Approximate values from a learned model (not simulated directly).

We ran ML-r2SCAN+rVV10 on the iridium(111)–molybdenum monoboride (110) (α-MoB structure) interface (remark: this method failed a lab check) and found that its work of separation is 4.55 J/m².

We ran ML-RPBE on orthorhombic FePd5Rh6(0 1 0) [Cmmm] and found that its adsorption energy of S by RPBE is -1.64 eV.

When rhombohedral AuCu4Ga7O16 [R-3m] is calculated with ML-r2SCAN+rVV10, the predicted band gap is 0.39 eV.

When silicon(001) covered by zirconium monoarsenide, with segregated Cl is calculated with ML-r2SCAN with HSE06 band edges (remark: this method failed a lab check), the electron barrier is 0.35 eV.